Surrogate-model predictions

Compound, System, Method, Energy gain upon Sn_Al(-1) + Na_i(+1) → Sn_Al–Na_i(0) [eV]
wurtzite AlN, "nearest-neighbor pair of an extra, interstitial Na atom and a Sn atom occupying an Al site", surrogate HSE06, 1.03